Output of a DFT surrogate.

Compound, Space group, Case, Method, Result
tetragonal Co₂HoSi₂, "I4/mmm, #139", (110)-oriented surface, ML-RPBE, "OH adsorption energy using the revised PBE functional of Hammer, Hansen and Nørskov -1.26 eV"
Sn4Pd3O14, Pmn21, (010) surface, ML-RPBE, DFT (RPBE) adsorption energy for O* 3.31 eV